Surrogate-model predictions

4H silicon carbide (0001)B/Fm$\bar{3}$m cesium hexafluorogermanate (111) junction by ML-predicted r2SCAN+rVV10 → work of separation per unit area 0.78 J/m²
P2$_{1}$/m hafnium tritelluride (001)/Immm V$_{3}$B$_{4}$(001) junction by ML-predicted r2SCAN+rVV10 → work of separation per unit area 2.19 J/m²
Nb(110) on B-ended MoB2(0001) (rhombohedral MoB2 structure) by ML-predicted r2SCAN+rVV10 (remark: this method has passed no lab check, and failed one on pairs that react) → interface separation energy 5.76 J/m²
Imm2 SrSi$_{6}$N$_{8}$(010)/Pbcm lead(II) oxide (100) junction by ML-predicted r2SCAN+rVV10 → work of separation per unit area 0.42 J/m²
Immm Na$_{2}$PtO$_{2}$(010)/I4/mmm Ba$_{3}$In$_{2}$O$_{6}$(001) junction by ML-predicted r2SCAN+rVV10 → work of separation per unit area 0.76 J/m²
I4/mcm dinickel boride (101)/P$\bar{6}$m2 niobium nitride (10$\bar{1}$2) junction by ML-predicted r2SCAN+rVV10 → work of separation per unit area 4 J/m²
R3m Sb$_{2}$TeSe$_{2}$(0001)/P$\bar{6}$m2 indium monoselenide (0001) junction by ML-predicted r2SCAN+rVV10 → work of separation per unit area 0.28 J/m²
P63/mmc CuS(0001) on Pnma Cr3C(001) by ML-predicted r2SCAN+rVV10 → work of separation per unit area 3.94 J/m²
R$\bar{3}$m KPrO$_{2}$(10$\bar{1}$4)/Cc Cu$_{2}$SiSe$_{3}$(010) junction by ML-predicted r2SCAN+rVV10 → work of separation per unit area 0.78 J/m²
Fm-3m Ag(100) on P-3m1 Ba5Ta4O15(0001) by ML-predicted r2SCAN+rVV10 (remark: this method failed a lab check: work of separation) → work of separation per unit area 0.53 J/m²
Fm$\bar{3}$m praseodymium dihydride (110)/P$\bar{3}$m1 Co$_{2}$AlSi$_{2}$(01$\bar{1}$1) junction by ML-predicted r2SCAN+rVV10 → work of separation per unit area 2.13 J/m²
Fddd silver sulfate (001)/Pnnm osmium diphosphide (010) junction by ML-predicted r2SCAN+rVV10 → work of separation per unit area 1.58 J/m²
P4/mmm Ba$_{2}$Nb$_{5}$O$_{9}$(001)/Fm$\bar{3}$m triiron silicide (111) junction by ML-predicted r2SCAN+rVV10 → work of separation per unit area 2.11 J/m²
Pm$\bar{3}$m niobium monoxide (100)/Fm$\bar{3}$m lithium bromide (110) junction by ML-predicted r2SCAN+rVV10 (remark: this method failed a lab check: work of separation) → work of separation per unit area 0.67 J/m²
P4/nmm zirconium silicon sulfide (001)/Fm$\bar{3}$m PaAs(100) junction by ML-predicted r2SCAN+rVV10 → work of separation per unit area 1.14 J/m²
tungsten(110)/Al-terminated 211 MAX-type Ti$_{2}$AlN(0001) stack by ML-predicted r2SCAN+rVV10 (remark: this method has passed no lab check, and failed one on pairs that react) → interface separation energy 4.77 J/m²
Pnma dicobalt silicide (101)/Cmmm Ta$_{5}$B$_{6}$(010) junction by ML-predicted r2SCAN+rVV10 → work of separation per unit area 6.11 J/m²
P42/nmc HfO2(001) on I4/mmm Ca4P2O(001) by ML-predicted r2SCAN+rVV10 → work of separation per unit area 0.94 J/m²
Pnma NdRhO$_{3}$(100)/F$\bar{4}$3m YNiSb(110) junction by ML-predicted r2SCAN+rVV10 → work of separation per unit area 2.79 J/m²
Pm-3m NdB6(111) on P63/mmc AlTi4N3(0001) by ML-predicted r2SCAN+rVV10 → work of separation per unit area 3.88 J/m²
P6/mmm aluminum diboride (10$\bar{1}$2)/Fm$\bar{3}$m sodium bromide (100) junction by ML-predicted r2SCAN+rVV10 (remark: this method failed a lab check: work of separation) → work of separation per unit area 0.47 J/m²
Pm$\bar{3}$m NbRh$_{3}$(110)/Pm$\bar{3}$n Nb$_{3}$Te(110) junction by ML-predicted r2SCAN+rVV10 → work of separation per unit area 6.26 J/m²
Pmmn Ag$_{3}$Sn(100)/R$\bar{3}$ manganese titanate (0001) junction by ML-predicted r2SCAN+rVV10 (remark: this method failed a lab check: work of separation) → work of separation per unit area 0.92 J/m²
Pm-3m NbIr3(100) on Fm-3m LiCl(100) by ML-predicted r2SCAN+rVV10 (remark: this method failed a lab check: work of separation) → work of separation per unit area 0.79 J/m²
R$\bar{3}$m boron subphosphide (01$\bar{1}$2)/P6$_{3}$/mmc scandium oxysulfide (0001) junction by ML-predicted r2SCAN+rVV10 → work of separation per unit area 1.84 J/m²
C2/m Pt$_{3}$Si(11$\bar{1}$)/P6$_{3}$/mmc rhenium(0001) junction by ML-predicted r2SCAN+rVV10 → work of separation per unit area 4.71 J/m²
P2/c InTaO4(010) on P63/mmc K3As(0001) by ML-predicted r2SCAN+rVV10 → work of separation per unit area 0.84 J/m²
R-3c Ti2O3(0001) on R-3c InF3(0001) by ML-predicted r2SCAN+rVV10 (remark: this method failed a lab check: work of separation) → work of separation per unit area 2.74 J/m²
P$\bar{3}$m1 dititanium oxide (0001)/Immm V$_{3}$B$_{4}$(001) junction by ML-predicted r2SCAN+rVV10 → work of separation per unit area 5.06 J/m²
I4/mcm Ir$_{3}$Si(001)/Pm$\bar{3}$m YZn(100) junction by ML-predicted r2SCAN+rVV10 → work of separation per unit area 4.84 J/m²
Cu(001) on Sr-ended SrHfO3(010) (orthorhombic perovskite structure) by ML-predicted r2SCAN+rVV10 (remark: this method failed a lab check: a work of adhesion's change between two substrates) → interface separation energy 1.08 J/m²
P4/mbm Ta$_{3}$B$_{2}$(100)/P$\bar{3}$m1 SrMg$_{2}$N$_{2}$(10$\bar{1}$1) junction by ML-predicted r2SCAN+rVV10 (remark: this method failed a lab check: work of separation) → work of separation per unit area 2.19 J/m²